{"formula": "AuCu3 on 3C-SiC(110)", "xc": "ML-r²SCAN with HSE06 band edges", "remark": "this method failed a lab check", "EF − Ev at the interface [eV]": 1.58}
{"formula": "Zr5Pb3/Ga2AsSb (001) interface", "xc": "ML-r²SCAN with HSE06 band edges", "remark": "this method failed a lab check", "EF − Ev at the interface [eV]": 0.36}
{"formula": "HfRh3/CdS (000-1) interface", "xc": "ML-r²SCAN with HSE06 band edges", "remark": "this method failed a lab check", "EF − Ev at the interface [eV]": 1.84}
{"formula": "FeB4 on GaSb(001)", "xc": "ML-r²SCAN with HSE06 band edges", "remark": "this method failed a lab check", "EF − Ev at the interface [eV]": 0.20}
{"formula": "NbCrN on AlN(0001)", "xc": "ML-r²SCAN with HSE06 band edges", "remark": "this method failed a lab check", "EF − Ev at the interface [eV]": 2.94}
{"formula": "TiTe/AlGaSb2 (001) interface", "xc": "ML-r²SCAN with HSE06 band edges", "remark": "this method failed a lab check", "EF − Ev at the interface [eV]": 0.27}
{"formula": "YB2/O-terminated diamond (100) interface", "xc": "ML-r²SCAN with HSE06 band edges", "remark": "this method failed a lab check", "EF − Ev at the interface [eV]": 1.81}
{"formula": "Ti3AlC2/InAlAs2 (110) interface", "xc": "ML-r²SCAN with HSE06 band edges", "remark": "this method failed a lab check", "EF − Ev at the interface [eV]": 1.04}
{"formula": "ScGa on AlGaN2(000-1)", "xc": "ML-r²SCAN with HSE06 band edges", "remark": "this method failed a lab check", "EF − Ev at the interface [eV]": 2.71}
{"formula": "Ru2B3/AlGaAs2 (110) interface", "xc": "ML-r²SCAN with HSE06 band edges", "remark": "this method failed a lab check", "EF − Ev at the interface [eV]": 0.99}
{"formula": "WIr/InAs (100) interface", "xc": "ML-r²SCAN with HSE06 band edges", "remark": "this method failed a lab check", "EF − Ev at the interface [eV]": 0.56}
{"formula": "RhBi/6H-SiC (000-1) interface", "xc": "ML-r²SCAN with HSE06 band edges", "remark": "this method failed a lab check", "EF − Ev at the interface [eV]": 1.86}
{"formula": "Mo3P/AlGaN2 (10-10) interface", "xc": "ML-r²SCAN with HSE06 band edges", "remark": "this method failed a lab check", "EF − Ev at the interface [eV]": 2.46}
{"formula": "MgAg on Si(110)", "xc": "ML-r²SCAN with HSE06 band edges", "remark": "this method failed a lab check", "EF − Ev at the interface [eV]": 0.52}
{"formula": "Ni2B/ZnTe (001) interface", "xc": "ML-r²SCAN with HSE06 band edges", "remark": "this method failed a lab check", "EF − Ev at the interface [eV]": 0.65}
{"formula": "Ca2In/Si (100) interface", "xc": "ML-r²SCAN with HSE06 band edges", "remark": "this method failed a lab check", "EF − Ev at the interface [eV]": 0.93}